Surrogate-model predictions

## α-quartz silica (P3221, trigonal), nitrogen–calcium defect pair (N_{i}–Ca_{Si})
ML-HSE results
association energy (isolated defects minus complex) for Ca_{Si}⁻¹ + N_{i}⁰ → (Ca_{Si}–N_{i})⁻¹: 3.08 eV

## zircon-type hafnium silicate, tin–gallium defect pair (Sn_{Si}–Ga_{Si})
estimated HSE results
association energy (isolated defects minus complex) for E_F = E_v + E_g/2: -0.03 eV

## c-indium oxide, vacancy–selenium defect pair (V_{In}–Se_{O})
ML-HSE results
association energy (isolated defects minus complex) for Se_{O}⁺² + V_{In}⁺¹ → (Se_{O}–V_{In})⁺³: 5.55 eV

## α-quartz germanium dioxide (P3121, trigonal), lanthanum–boron defect pair (La_{Ge}–B_{Ge})
estimated HSE results
association energy (isolated defects minus complex) for E_F = E_v + E_g/2: 0.49 eV

## diamond cubic Si (Fd-3m), interstitial Na next to interstitial Ni
surrogate HSE results
association energy (isolated defects minus complex) for Na_{i}⁺¹ + Ni_{i}⁰ → (Na_{i}–Ni_{i})⁺¹: 0.06 eV

## monoclinic hafnium oxide, strontium–barium defect pair (Sr_{Hf}–Ba_{Hf})
ML-estimated HSE results
association energy (isolated defects minus complex) for Ba_{Hf}⁻² + Sr_{Hf}⁻² → (Ba_{Hf}–Sr_{Hf})⁻⁴: -0.38 eV

## wurtzite beryllium oxide (P63mc, hexagonal), tungsten–titanium defect pair (W_{Be}–Ti_{Be})
surrogate HSE results
association energy (isolated defects minus complex) for Ti_{Be}⁻² + W_{Be}⁻² → (Ti_{Be}–W_{Be})⁻⁴: 0.87 eV

## baddeleyite (zirconia), copper–strontium defect pair (Cu_{i}–Sr_{Zr})
estimated HSE results
association energy (isolated defects minus complex) for Sr_{Zr}⁻² + Cu_{i}⁻¹ → (Sr_{Zr}–Cu_{i})⁻³: 0.12 eV

## zinc selenide, beryllium–arsenic defect pair (Be_{Zn}–As_{Zn})
ML-estimated HSE results
association energy (isolated defects minus complex) for p-type limit, E_F = E_v: 0.17 eV

## cadmium telluride, hydrogen–bromine defect pair (H_{i}–Br_{Te})
surrogate HSE results
association energy (isolated defects minus complex) for Br_{Te}⁺¹ + H_{i}⁺¹ → (Br_{Te}–H_{i})⁺²: -0.04 eV

## gallium arsenide, rhenium–chlorine defect pair (Re_{Ga}–Cl_{As})
ML-predicted HSE results
association energy (isolated defects minus complex) for neutral pair from neutral constituents: 0.99 eV

## zinc blende SiGe (F-43m, cubic), potassium–ruthenium defect pair (K_{i}–Ru_{Ge}), ordered alloy
ML-HSE results
association energy (isolated defects minus complex) for neutral pair from neutral constituents: 0.71 eV

## wurtzite GaN (P63mc), As on N's site next to interstitial Na
ML-predicted HSE results
association energy (isolated defects minus complex) for E_F = E_v + E_g/2: 0.26 eV

## hexagonal La2O3 (P-3m1), W on La's site next to Y on La's site
ML-estimated HSE results
association energy (isolated defects minus complex) for E_F = E_v + E_g/2: 0.31 eV

## beta-gallium oxide (C2/m, monoclinic), potassium–iron defect pair (K_{Ga}–Fe_{Ga})
estimated HSE results
association energy (isolated defects minus complex) for E_F = E_v + E_g/2: 0.12 eV

## 4H-silicon carbide, zinc–carbon defect pair (Zn_{Si}–C_{Si})
ML-HSE results
association energy (isolated defects minus complex) for C_{Si}⁰ + Zn_{Si}⁰ → (C_{Si}–Zn_{Si})⁰: 0.36 eV

## cuprite (cuprous oxide), chlorine–lithium defect pair (Cl_{i}–Li_{Cu})
ML-estimated HSE results
association energy (isolated defects minus complex) for E_F = E_v + E_g/2: 0.4 eV

## h-boron nitride, nickel–lutetium defect pair (Ni_{i}–Lu_{B})
ML-predicted HSE results
association energy (isolated defects minus complex) for p-type limit, E_F = E_v: 0.31 eV

## anatase titanium dioxide (I41/amd, tetragonal), nickel–lanthanum defect pair (Ni_{i}–La_{Ti})
surrogate HSE results
association energy (isolated defects minus complex) for La_{Ti}⁺¹ + Ni_{i}⁺² → (La_{Ti}–Ni_{i})⁺³: -0.04 eV

## 2H-WS2 (P63/mmc), interstitial C next to interstitial Ni
ML-estimated HSE results
association energy (isolated defects minus complex) for C_{i}⁺¹ + Ni_{i}⁺¹ → (C_{i}–Ni_{i})⁺²: 0.26 eV

## magnesium oxide, manganese–indium defect pair (Mn_{Mg}–In_{Mg})
ML-estimated HSE results
association energy (isolated defects minus complex) for In_{Mg}⁺¹ + Mn_{Mg}⁻¹ → (In_{Mg}–Mn_{Mg})⁰: 0.6 eV

## Si2N2O (Cmc21), Cd on Si's site next to Te on N's site
ML-HSE results
association energy (isolated defects minus complex) for neutral pair from neutral constituents: 6.28 eV

## alpha-alumina (R-3c, rhombohedral), magnesium–magnesium defect pair (Mg_{Al}–Mg_{Al})
ML-HSE results
association energy (isolated defects minus complex) for neutral pair from neutral constituents: 0.46 eV

## HZO (Pc, monoclinic), oxygen–cobalt defect pair (O_{i}–Co_{i}), ordered alloy
ML-predicted HSE results
association energy (isolated defects minus complex) for Co_{i}⁻¹ + O_{i}⁻² → (Co_{i}–O_{i})⁻³: 0.4 eV

## cubic Sc2O3 (Ia-3), Hf on Sc's site next to interstitial Be
ML-estimated HSE results
association energy (isolated defects minus complex) for Hf_{Sc}⁰ + Be_{i}⁰ → (Hf_{Sc}–Be_{i})⁰: 0.51 eV

## wurtzite ZnO (P63mc), Mn on Zn's site next to Ti on Zn's site
ML-predicted HSE results
association energy (isolated defects minus complex) for neutral pair from neutral constituents: 0.3 eV

## beta-silicon nitride (P63/m, hexagonal), carbon–tantalum defect pair (C_{i}–Ta_{Si})
ML-HSE results
association energy (isolated defects minus complex) for Ta_{Si}⁰ + C_{i}⁻¹ → (Ta_{Si}–C_{i})⁻¹: 2.84 eV

## aluminum nitride, strontium–magnesium defect pair (Sr_{Al}–Mg_{Al})
surrogate HSE results
association energy (isolated defects minus complex) for neutral pair from neutral constituents: 0.82 eV

## CuAu-I ordered InGaAs2, strontium–magnesium defect pair (Sr_{Ga}–Mg_{In}), ordered alloy
estimated HSE results
association energy (isolated defects minus complex) for Mg_{In}⁻¹ + Sr_{Ga}⁰ + h⁺ → (Mg_{In}–Sr_{Ga})⁰: 0.33 eV

## diamond (carbon), chromium–fluorine defect pair (Cr_{i}–F_{C})
ML-HSE results
association energy (isolated defects minus complex) for F_{C}⁺¹ + Cr_{i}⁺¹ → (F_{C}–Cr_{i})⁺²: 2.69 eV

## gallium antimonide, zirconium–nickel defect pair (Zr_{Ga}–Ni_{Ga})
ML-HSE results
association energy (isolated defects minus complex) for Ni_{Ga}⁻¹ + Zr_{Ga}⁺¹ → (Ni_{Ga}–Zr_{Ga})⁰: 0.2 eV